Surrogate-model predictions for real and hypothetical materials (not simulated directly):

With ML-r2SCAN+U, we obtain for Co$_3$O$_2$F$_4$ in P2$_1$ an estimated energy band gap of 0.9 eV.
Calculations on ONi$_9$Sn$_2$ in P4/mmm with ML-r2SCAN yield a shear modulus of 79 GPa.
With ML-HSE06, we obtain for BeTlSnF$_6$ in C222$_1$ an ε$_∞$ of 2.6.
With ML-r2SCAN, we obtain for PrAsO4 in P21/c a conduction-band effective mass of 0.5 m_0.
With ML-r2SCAN+rVV10, we obtain for YPSe$_3$ in P2$_1$ (remark: without LO-TO splitting) a highest Γ-point phonon frequency of 456 cm⁻¹.
Calculations on Sr$_3$CaRuO$_6$ in R$\bar{3}$c with ML-r2SCAN yield a bulk modulus of 115 GPa.
With ML-r2SCAN, we obtain for the (0001) surface of BaTh(BO3)2 in R-3, rhombohedral an ionization energy of 4.2 eV.
Calculations on Gd$_3$CuSnS$_7$ in P6$_3$ with ML-r2SCAN yield a shear modulus of 30 GPa.